# Machine-learning estimates for real and hypothetical materials (not simulated directly)

Formula  Symmetry  Case  Functional  Specific surface energy [J/m^2]
FeSc2PuO8  Cmmm  (110) surface  ML-r²SCAN+U  0.8
Hf4O3  No. 12  (001) slab  ML-DFT-r2SCAN  1.5
SrYAuTe3  Cmcm  (110) surface  ML-r²SCAN+rVV10  0.5
TmSbO4  No. 14  (100) slab  ML-DFT-r2SCAN  1.2